Approximate values from a learned model for possibly hypothetical materials (not calculations)

ML-r2SCAN+rVV10, against HSE06's band edges predicts that interstitial Be in CaS in Cmcm has a depth of the deepest CTL from the closest band edge of 0.6 eV.
ML-r2SCAN predicts that the Sc-Au-In-Sn compound Sc<sub>2</sub>Au<sub>4</sub>InSn<sub>3</sub> in P2/c has an imaginary dielectric function ε<sub>2</sub> (interband only) at 3 eV of 15.